Machine-learning estimates, not calculations

[ML-predicted r²SCAN+rVV10] Pm-3m TbZn(110) on Fm-3m Pt(111): work of separation = 4.45 J m-2
[ML-predicted r²SCAN+rVV10] cubic Bi2Ir2O7(111) on rhombohedral RbNdSe2(0001) (remark: this method failed a lab check: work of separation): work of separation = 0.59 J m-2
[ML-predicted r²SCAN+rVV10] rhombohedral Y2C(10-14) on tetragonal ZnGeP2(110) (remark: this method failed a lab check: work of separation): work of separation = 1.98 J m-2
[ML-predicted r²SCAN+rVV10] hexagonal WN(10-10) on tetragonal Mo3B2(100): work of separation = 2.93 J m-2
[ML-predicted r²SCAN+rVV10] hexagonal Co(0001) on cubic YZn(110): work of separation = 3.34 J m-2
[ML-predicted r²SCAN+rVV10] cubic MgCu2(100) on hexagonal CdBr2(0001) (remark: this method failed a lab check: work of separation): work of separation = 0.34 J m-2
[ML-predicted r²SCAN+rVV10] cubic YB6(110) on cubic Nb(100): work of separation = 4.53 J m-2
[ML-predicted r²SCAN+rVV10] cubic PdGa(110) on orthorhombic NiSi(001): work of separation = 3.2 J m-2
[ML-predicted r²SCAN+rVV10] cubic LaRh2(111) on monoclinic Nb6C5(11-1): work of separation = 3.15 J m-2
[ML-predicted r²SCAN+rVV10] cubic ZrRu(110) on cubic ZrMo2(110): work of separation = 3.99 J m-2
[ML-predicted r²SCAN+rVV10] hexagonal Os(10-10) on hexagonal Hf5Ge3(0001): work of separation = 4.44 J m-2
[ML-predicted r²SCAN+rVV10] Ta2B(101) covered by Zr(0001) (remark: this method has passed no lab check, and failed one on pairs that react): work of separation = 4.46 J m-2
[ML-predicted r²SCAN+rVV10] hexagonal YCu5(0001) on cubic Ta(110): work of separation = 3.89 J m-2
[ML-predicted r²SCAN+rVV10] Fm-3m CoSi2(110) on Fd-3m LaRh2(100): work of separation = 3.7 J m-2
[ML-predicted r²SCAN+rVV10] trigonal BaZnO2(0001) on InSe(0001) (P6_3/mmc): work of separation = 0.33 J m-2
[ML-predicted r²SCAN+rVV10] tetragonal Nb5Si3(101) on monoclinic BiO2(100) (remark: this method failed a lab check: work of separation): work of separation = 5.83 J m-2